Machine-learning estimates, not calculations

L12 NbRh₃ (100) with an orthorhombic perovskite SrRuO₃ (010) overlayer; estimated r²SCAN+rVV10; ideal work of separation 4.4 J/m^2
orthorhombic Sc₂Te₃ (001) with a cubic Ca₃SnO (110) overlayer; estimated r²SCAN+rVV10; ideal work of separation 0.9 J/m^2
TiSi₂ (001) [Fddd] with a hexagonal HfB₂ (0001) overlayer; estimated r²SCAN+rVV10; ideal work of separation 4.6 J/m^2
P4/mmm PdHg(110) on I-4 Ni3P(101); estimated r²SCAN+rVV10; ideal work of separation 2.5 J/m^2
Pm-3m NdZn(111) on F-43m BN(111)B; estimated r²SCAN+rVV10 (remark: this method failed a lab check: work of separation); ideal work of separation 2.9 J/m^2
cubic BaTe (100) with a cubic BaS (100) overlayer; estimated r²SCAN+rVV10; ideal work of separation 0.3 J/m^2
P42/mnm IrO2(110) on Cmc21 WP2(021); estimated r²SCAN+rVV10; ideal work of separation 2.2 J/m^2
rhombohedral SrNiF₆ (10-10) with a cubic Rb₂O (110) overlayer; estimated r²SCAN+rVV10; ideal work of separation 1.8 J/m^2
cubic LaPd₃ (111) with a hexagonal Ti (0001) overlayer; estimated r²SCAN+rVV10; ideal work of separation 3.7 J/m^2
cubic V₃Si (100) with a cubic FeCo (110) overlayer; estimated r²SCAN+rVV10; ideal work of separation 4.5 J/m^2
Pnma ZrGe(001) on Pm-3m Cu3Au(110); estimated r²SCAN+rVV10; ideal work of separation 2.6 J/m^2
cubic SrTl (111) with an α-Pt₂Si (100) overlayer; estimated r²SCAN+rVV10; ideal work of separation 2.3 J/m^2
orthorhombic Ti₃B₄ (001) with a trigonal SiTe₂ (10-10) overlayer; estimated r²SCAN+rVV10; ideal work of separation 2.4 J/m^2
orthorhombic Pd₃Te₂ (010) with a cubic Co₂MnSi (110) overlayer; estimated r²SCAN+rVV10; ideal work of separation 2.4 J/m^2
tetragonal Sr₄P₂O (001) with an α-Ta (110) overlayer; estimated r²SCAN+rVV10 (remark: this method failed a lab check: work of separation); ideal work of separation 1.5 J/m^2
P4/nmm ZrS(001) on Fd-3m PrPt2(110); estimated r²SCAN+rVV10; ideal work of separation 1.5 J/m^2
cubic SrO (100) with a hexagonal TiB₂ (0001) overlayer; estimated r²SCAN+rVV10 (remark: this method failed a lab check: work of separation); ideal work of separation 1.1 J/m^2
hexagonal Sc₅Ge₃ (10-10) with a hexagonal AlB₂ (10-11) overlayer; estimated r²SCAN+rVV10; ideal work of separation 3.3 J/m^2
zinc-blende ZnTe (100) with an orthorhombic PtGe₂ (110) overlayer; estimated r²SCAN+rVV10 (remark: this method failed a lab check: work of separation); ideal work of separation 0.7 J/m^2
tetragonal W₅Si₃ (110) with a TiSi₂ (010) [Cmcm] overlayer; estimated r²SCAN+rVV10; ideal work of separation 4 J/m^2
trigonal La₂O₂Se (01-11) with a cubic SiGe (110) overlayer; estimated r²SCAN+rVV10; ideal work of separation 1.1 J/m^2
P4mm BaTiO3(210) on R-3m Sr2NBr(10-14); estimated r²SCAN+rVV10; ideal work of separation 2.1 J/m^2
tetragonal Sr₂TiO₄ (001) with a cubic Co₂MnGa (110) overlayer; estimated r²SCAN+rVV10 (remark: this method failed a lab check: work of separation); ideal work of separation 1.3 J/m^2
cubic RuAl (111) with a hexagonal Ti₃Se₄ (10-10) overlayer; estimated r²SCAN+rVV10; ideal work of separation 3.3 J/m^2